Estimates for ideal, clean interfaces

Task: estimate the ML-predicted r2SCAN+rVV10 result for Li2S(111) covered by Cu3Ge(001) (remark: this method failed a lab check: work of separation).
Answer: work of separation 0.6 J m⁻²

Q: What does ML-predicted r2SCAN+rVV10 give for I4/mcm W5Si3(101) on P-31m CaSb2O6(10-11) (remark: this method failed a lab check: work of separation)?
A: The work of separation is 2.7 J m⁻².

Task: estimate the ML-predicted r2SCAN+rVV10 result for Mo3Ge(100) covered by PdHg(101).
Answer: work of separation 2.8 J m⁻²

Task: estimate the ML-predicted r2SCAN+rVV10 result for Ti(10-10) covered by TbMg(100).
Answer: work of separation 2.8 J m⁻²

Task: estimate the ML-predicted r2SCAN+rVV10 result for SrZnF4(112) covered by Mo3Ga(110) (remark: this method failed a lab check: work of separation).
Answer: work of separation 1.6 J m⁻²

Q: What does ML-predicted r2SCAN+rVV10 give for Ag(001) on Si3N4(0001) (α-silicon nitride structure) (remark: this method failed its lab check)?
A: The work of separation is 1 J m⁻².

Q: What does ML-predicted r2SCAN+rVV10 give for Cs(110) covered by Na(100)?
A: The work of separation is 0.2 J m⁻².

Q: What does ML-predicted r2SCAN+rVV10 give for I4/mmm Ba2ZnN2(101) on Pnma LaAsTe(101)?
A: The work of separation is 1.2 J m⁻².

Q: What does ML-predicted r2SCAN+rVV10 give for CaCrO4(110) covered by PtSi(100) (remark: this method failed a lab check: work of separation)?
A: The work of separation is 1.2 J m⁻².

Q: What does ML-predicted r2SCAN+rVV10 give for AgYTe2(100) covered by LiTl(110) (remark: this method failed a lab check: work of separation)?
A: The work of separation is 0.8 J m⁻².

Q: What does ML-predicted r2SCAN+rVV10 give for LaRu2(111) covered by tetragonal YSi2(001)?
A: The work of separation is 3 J m⁻².

Task: estimate the ML-predicted r2SCAN+rVV10 result for Ni2In3(0001) covered by TaO2(100).
Answer: work of separation 0.7 J m⁻²

Task: estimate the ML-predicted r2SCAN+rVV10 result for MgB2(10-10) covered by Mo2C(010).
Answer: work of separation 4.6 J m⁻²

Q: What does ML-predicted r2SCAN+rVV10 give for P63/mcm Sc5Si3(0001) on P-3m1 La2O3(0001) (remark: this method failed a lab check: work of separation)?
A: The work of separation is 1.5 J m⁻².

Q: What does ML-predicted r2SCAN+rVV10 give for NbAs(103) covered by NiAs(10-11)?
A: The work of separation is 1.9 J m⁻².

Q: What does ML-predicted r2SCAN+rVV10 give for Ar(100) covered by Ni3Se2(10-11) (remark: this method failed a lab check: work of separation)?
A: The work of separation is 0.2 J m⁻².

Task: estimate the ML-predicted r2SCAN+rVV10 result for I41/a HfGeO4(112) on I41/amd HfSiO4(100).
Answer: work of separation 2.2 J m⁻²

Q: What does ML-predicted r2SCAN+rVV10 give for ScTaO4(110) covered by MgPd(100) (remark: this method failed a lab check: work of separation)?
A: The work of separation is 1 J m⁻².

Task: estimate the ML-predicted r2SCAN+rVV10 result for TiSi2(001) [Cmcm] covered by Al(100).
Answer: work of separation 2.4 J m⁻²

Task: estimate the ML-predicted r2SCAN+rVV10 result for BN(0001) (layered boron nitride structure) covered by AgMg(110) (remark: this method failed its lab check).
Answer: work of separation 0.3 J m⁻²

Q: What does ML-predicted r2SCAN+rVV10 give for trigonal SiO2(10-10) covered by MgCu2(110) (remark: this method failed a lab check: work of separation)?
A: The work of separation is 2.5 J m⁻².

Task: estimate the ML-predicted r2SCAN+rVV10 result for Cu2ZnGeTe4(001) covered by Y2C3(100) (remark: this method failed a lab check: work of separation).
Answer: work of separation 2.2 J m⁻²

Task: estimate the ML-predicted r2SCAN+rVV10 result for NaF(100) covered by SmRh(100) (remark: this method failed a lab check: work of separation).
Answer: work of separation 0.7 J m⁻²

Q: What does ML-predicted r2SCAN+rVV10 give for CoSn2(101) covered by Mg(10-10)?
A: The work of separation is 1.4 J m⁻².